Task: estimate the ML-r²SCAN result for RhPt3Au2 [Pmc2_1, No. 26].
Answer: absorption cross section per particle volume (C_abs/V) for a small sphere immersed in water, 400 to 700 nm 14 μm²/μm³

Task: estimate the ML-r²SCAN result for Sr2CuAg3GePd3 [I4/mmm, No. 139].
Answer: absorption cross section per particle volume (C_abs/V) for a small sphere immersed in water, 400 to 700 nm 26 μm²/μm³